Estimates, from a fitted model

Table. ML-estimated C_44 [GPa].
Fe₃As: 48
Sc₀.₇₅₆₈Al₈Ho₀.₁₈₉₂Fe₃.₉₃₄: 67
Ag₀.₉₇Au₀.₀₃: 46
Rb3NaCr2O8: 14
P₂₁O₈: 17
InAsS₄ (I-4, No. 82): 19
Fe₂Se₃: 34
K₃Li₃Eu₃Mn₂F₁₆: 27
NaCdF3: 18
ZnGeO₃: 33
Al3Co2P3S14: 13
CuAg₄: 54
PbMg₀.₄₁Sb₀.₅₉O₃: 67
LaInMo₂Pb₂O₉: 42
PtAu: 53
Ni₂.₈₈₈Te₀.₁₅₂Al₀.₈₈Ta₀.₀₈: 100
Ag₃SeCl: 11
Mn0.2Ge0.8Se: 15
Ag₀.₉Au₀.₁: 49
Te₂.₄Sb₄.₆Mo₃: 72
F: 1.7
Ru₂O₃: 110
Fe₂.₉₂₅Ca₀.₀₈₁Mg₀.₀₆₉Mn₁.₉Se₂.₇As₀.₃O₁₂: 34
Ti₁.₄₅Cr₁.₅₅: 45
Cu₀.₉₇Au₀.₀₃: 75
Ti₀.₉₂Nb₀.₀₈C₀.₉₈: 180
Zr5Co3: 41
K₀.₇Na₀.₃: 2.0
HfBr2: 16
Hf₀.₇₅Mn₀.₂₅ (P6₃/mmc, No. 194): 54
VY: 28
PrAu4.109B1.761: 39